Estimates for ideal, clean interfaces

* Al(001)–N-terminated tungsten carbide-type TaN(0001) interface: estimated r²SCAN+rVV10 (remark: this method has passed no lab check, and failed one on pairs that react) interfacial cleavage energy 4.8 J m-2
* Pnma CaZrO3(010) on Fdd2 Sr3As4(110): estimated r²SCAN+rVV10 work of separation (WoS) 1 J m-2